Properties predicted by machine learning (not first-principles results)

At the ML-r2SCAN on a learned potential's paths level, vacancy-mediated zirconium self-diffusion in Zr2Fe [Fd-3m] (path: the easiest) shows a migration energy barrier of 0.63 eV.
At the ML-HSE06 on a learned potential's paths level, O migration by the vacancy mechanism in YAlO3 [Pnma] (charge: -2, path: the easiest) shows a migration energy barrier of 0.63 eV.
According to ML-HSE06 on a learned potential's paths, migration of the lithium interstitial in Li2BeGeS4 [Pc] (ion charge: 1, path: the easiest) has a migration energy barrier of 0.37 eV.
At the ML-HSE06 on a learned potential's paths level, Ca migration by the vacancy mechanism in CaGe2O5 [P-1] (charge: 2, path: the easiest) shows a migration energy barrier of 3.22 eV.
According to ML-r2SCAN+U on a learned potential's paths, vacancy-mediated oxygen self-diffusion in CeTi2O5 [P-1] (path: the easiest) has a migration energy barrier of 0.77 eV.
At the ML-r2SCAN on a learned potential's paths level, migration of the rhodium interstitial in CaRhZn [Cmcm] (path: the easiest) shows a migration energy barrier of 0.71 eV.
According to ML-r2SCAN on a learned potential's paths, O migration by the vacancy mechanism in Sr3GeO [Pm-3m] (charge: -2, path: the easiest) has a migration energy barrier of 3.67 eV.
According to ML-r2SCAN on a learned potential's paths, migration of the bromine interstitial in C14H6Br2O2 [P-1] (ion charge: 1, path: the easiest) has a migration energy barrier of 0.61 eV.